These calculated values have been blurred a little, so none is exact.

Estimated hole barrier for the TiSi–SiGe(110) interface (approximate r²SCAN with HSE06 band edges): about 0.5 eV.
If you need the hole barrier for Ni3Ru on amorphous SiO2 (remark: a learned potential made the glass; doubtful), approximate r²SCAN with HSE06 band edges gives 5.0 eV.
In this work, the hole barrier for the Sc$_3$In–GaN(10$\bar{1}$0) interface (remark: this method failed its lab check) at the approximate r²SCAN with HSE06 band edges level is about 2.2 eV.
For a system consisting of the HfSn–SiGe(110) interface (remark: this method failed its lab check), the approximate r²SCAN with HSE06 band edges hole barrier is about 1.0 eV.
If you need the hole barrier for the NbB$_2$–AlGaAs$_2$(110) interface (remark: this method failed a lab check: a barrier's change between two contacts on one III–V crystal; this method failed a lab check: a barrier's change between two nitrides or other such compounds on Si or Ge), approximate r²SCAN with HSE06 band edges gives 0.53 eV.
System: the LaPt$_2$–Ge(001) interface (remark: this method failed its lab check); functional: approximate r²SCAN with HSE06 band edges; hole barrier: 0.3 eV.
For 1L-GaSe/Cu(110) (remark: this method failed a lab check: a barrier's change between two contacts, against spectra), the hole barrier at the approximate r²SCAN+rVV10 with HSE06 band edges level of theory is about 2.57 eV.
Going by approximate r²SCAN with HSE06 band edges, the hole barrier for the Pd$_2$Ge–ZnO(000$\bar{1}$) interface (remark: this method failed its lab check) should be 2.0 eV.
